Output of a DFT surrogate (not simulated directly).

ML-r2SCAN+rVV10 predicts that the Sc-terminated ScB2(0001)/Ag(111) interface (remark: this method failed a lab check) has a W_adh (upper limit 2 × metal surface energy) of 2.57 J/m^2.

ML-r2SCAN+rVV10 predicts that the rutile-type SiO2(100)/CuZn(110) interface (remark: this method failed a lab check) has a W_adh (upper limit 2 × metal surface energy) of 0.302 J/m^2.

ML-r2SCAN+rVV10 predicts that the Mo-terminated Mo3Si(001)/Os(0001) interface (remark: this method failed a lab check) has a W_adh (upper limit 2 × metal surface energy) of 4.59 J/m^2.

ML-r2SCAN+rVV10 gives the WSi2(110)/Sn(100) interface (remark: this method failed a lab check) a W_adh (upper limit 2 × metal surface energy) of 1.19 J/m^2.

ML-r2SCAN+rVV10 predicts that the Ti-terminated Ti5Si3(0001)/Cu(111) interface (remark: this method failed a lab check) has a W_adh (upper limit 2 × metal surface energy) of 3.13 J/m^2.

ML-r2SCAN+rVV10 predicts that the β-silicon nitride-type Si3N4(10−10)/Cu(111) interface (remark: this method failed a lab check) has a W_adh (upper limit 2 × metal surface energy) of 1.93 J/m^2.

ML-r2SCAN+rVV10 predicts that the VC(110)/Pt(001) interface (remark: this method failed a lab check) has a W_adh (upper limit 2 × metal surface energy) of 4.79 J/m^2.

ML-r2SCAN+rVV10 predicts that Ta(110) on B-ended ReB2(0001) (rhenium diboride structure) (remark: this method failed a lab check) has a W_adh (upper limit 2 × metal surface energy) of 5.2 J/m^2.

ML-r2SCAN+rVV10 gives AgMg(110) on Nb-ended NbB2(0001) (aluminium diboride structure) (remark: this method failed a lab check) a W_adh (upper limit 2 × metal surface energy) of 2.15 J/m^2.

ML-r2SCAN+rVV10 gives the ZrSi(210)/Ca(001) interface (remark: this method failed a lab check) a W_adh (upper limit 2 × metal surface energy) of 1.09 J/m^2.

ML-r2SCAN+rVV10 predicts that Ru(0001) on B-ended AlB2(0001) (aluminium diboride structure) (remark: this method failed a lab check) has a W_adh (upper limit 2 × metal surface energy) of 4.48 J/m^2.

ML-r2SCAN+rVV10 gives the Ru-terminated RuSi(111)/CuZn(110) interface (remark: this method failed a lab check) a W_adh (upper limit 2 × metal surface energy) of 2.94 J/m^2.

ML-r2SCAN+rVV10 gives the Nb2C(0001)/Co(0001) interface (remark: this method failed a lab check) a W_adh (upper limit 2 × metal surface energy) of 4.93 J/m^2.

ML-r2SCAN+rVV10 gives the rutile-type SiO2(110)/Al(001) interface (remark: this method failed a lab check) a W_adh (upper limit 2 × metal surface energy) of 0.85 J/m^2.

ML-r2SCAN+rVV10 gives the MoSi-terminated Mo3Si(001)/Os(0001) interface (remark: this method failed a lab check) a W_adh (upper limit 2 × metal surface energy) of 4.67 J/m^2.

ML-r2SCAN+rVV10 gives Mo(110) on Y2Si2O7(110) (thortveitite structure) (remark: this method failed a lab check) a W_adh (upper limit 2 × metal surface energy) of 1.34 J/m^2.

ML-r2SCAN+rVV10 predicts that the Sc2O3(110)/Ag(001) interface (remark: this method failed a lab check) has a W_adh (upper limit 2 × metal surface energy) of 0.85 J/m^2.

ML-r2SCAN+rVV10 predicts that Pd(111) on NiSi(011) (MnP structure) (remark: this method failed a lab check) has a W_adh (upper limit 2 × metal surface energy) of 3.80 J/m^2.

ML-r2SCAN+rVV10 gives the CoSi(001)/Fe(110) interface (remark: this method failed a lab check) a W_adh (upper limit 2 × metal surface energy) of 4.00 J/m^2.

ML-r2SCAN+rVV10 predicts that the WO3(−101)/CuAu(101) interface (remark: this method failed a lab check) has a W_adh (upper limit 2 × metal surface energy) of 0.58 J/m^2.

ML-r2SCAN+rVV10 predicts that the Mo2N(100)/CuAu(101) interface (remark: this method failed a lab check) has a W_adh (upper limit 2 × metal surface energy) of 2.81 J/m^2.

ML-r2SCAN+rVV10 predicts that the ReB2(10−10)/TiN(001) interface (remark: this method failed a lab check) has a W_adh (upper limit 2 × metal surface energy) of 2.51 J/m^2.

ML-r2SCAN+rVV10 predicts that the Nb2C(01−11)/Sr(001) interface (remark: this method failed a lab check) has a W_adh (upper limit 2 × metal surface energy) of 0.83 J/m^2.

ML-r2SCAN+rVV10 predicts that the TiO2-terminated SrTiO3(001)/V(110) interface (remark: this method failed a lab check) has a W_adh (upper limit 2 × metal surface energy) of 2.98 J/m^2.